Estimates for ideal, clean interfaces

CuAu(101) on Si3N4(0001) (β-silicon nitride structure)
functional: ML-predicted r2SCAN+rVV10
remark: this method failed its lab check
work of separation: 1.31 J/m²

WC (101̄0) [P6̄m2]/AlAs (100) [F4̄3m]
functional: ML-predicted r2SCAN+rVV10
remark: this method failed a lab check: work of separation
work of separation: 2.29 J/m²

TiTc (110) [Pm3̄m]/BaZrO₃ (110) [Pm3̄m]
functional: ML-predicted r2SCAN+rVV10
remark: this method failed a lab check: work of separation
work of separation: 1.96 J/m²

P6/mmm YGa2(10-11) on P63/mmc PtSn(10-10)
functional: ML-predicted r2SCAN+rVV10
work of separation: 1.85 J/m²

WC (112̄0) [P6̄m2]/ZnS (101̄0) [P6₃mc] [4H polytype]
functional: ML-predicted r2SCAN+rVV10
remark: this method failed a lab check: work of separation
work of separation: 1.56 J/m²

P63/mmc Re(0001) on Fm-3m PbSe(100)
functional: ML-predicted r2SCAN+rVV10
remark: this method failed a lab check: work of separation
work of separation: 1.75 J/m²

TaGe₂ (101̄1) [P6₂22]/MgAu (110) [Pm3̄m]
functional: ML-predicted r2SCAN+rVV10
work of separation: 1.94 J/m²

Co (101̄1) [P6₃/mmc]/Ge₂ON₂ (010) [Cmc2₁]
functional: ML-predicted r2SCAN+rVV10
remark: this method failed a lab check: work of separation
work of separation: 2.62 J/m²

SrPd₅ (112̄1) [P6/mmm]/Ir (111) [Fm3̄m]
functional: ML-predicted r2SCAN+rVV10
work of separation: 3.55 J/m²

Fm-3m VH2(111) on Fm-3m Ir2P(111)
functional: ML-predicted r2SCAN+rVV10
work of separation: 2.82 J/m²

Im-3m Cs(100) on I-4 ZnGa2Te4(100)
functional: ML-predicted r2SCAN+rVV10
remark: this method failed a lab check: work of separation
work of separation: 1.14 J/m²

TaRu (110) [P4/mmm]/Ti₄O₅ (001) [I4/m]
functional: ML-predicted r2SCAN+rVV10
work of separation: 3.04 J/m²

Pt₆Si₅ (001) [P2₁/m]/LiI (111) [Fm3̄m]
functional: ML-predicted r2SCAN+rVV10
remark: this method failed a lab check: work of separation
work of separation: 0.63 J/m²

ScB₁₂ (100) [Fm3̄m]/Ag₂O₃ (010) [Fdd2]
functional: ML-predicted r2SCAN+rVV10
remark: this method failed a lab check: work of separation
work of separation: 6.91 J/m²

MgPd (110) [Pm3̄m]/Mg (0001) [P6₃/mmc]
functional: ML-predicted r2SCAN+rVV10
work of separation: 1.86 J/m²

ZnS (111)A [F4̄3m]/Bi₂Te₂Se (0001) [R3̄m]
functional: ML-predicted r2SCAN+rVV10
work of separation: 0.24 J/m²

YPd₃ (111) [Pm3̄m]/HfZrO₄ (001) [P2₁] [ferroelectric hafnia (100)]
functional: ML-predicted r2SCAN+rVV10
remark: this method failed a lab check: work of separation
work of separation: 1.67 J/m²

ZrCoBi (100) [F4̄3m]/NbBO₄ (110) [I4₁/amd]
functional: ML-predicted r2SCAN+rVV10
work of separation: 1.8 J/m²

Pb(111) on Sr-ended SrHfO3(010) (orthorhombic perovskite structure)
functional: ML-predicted r2SCAN+rVV10
remark: this method failed a lab check: a work of adhesion's change between two substrates
work of separation: 0.57 J/m²

R-3m GaGeTe(0001) on P4/nmm LaOF(101)
functional: ML-predicted r2SCAN+rVV10
work of separation: 0.38 J/m²

ScSe (100) [Fm3̄m]/Ca₂Ta₂O₇ (100) [Fd3̄m]
functional: ML-predicted r2SCAN+rVV10
remark: this method failed a lab check: work of separation
work of separation: 0.73 J/m²

Pnnm CaCl2(110) on I-42d CuAlTe2(110)
functional: ML-predicted r2SCAN+rVV10
work of separation: 0.36 J/m²

P63/mmc Ti(0001) on Pm-3m FeNi3(110)
functional: ML-predicted r2SCAN+rVV10
work of separation: 5.42 J/m²

Im-3m W(111) on P4/mmm CoPt(001)
functional: ML-predicted r2SCAN+rVV10
work of separation: 5.18 J/m²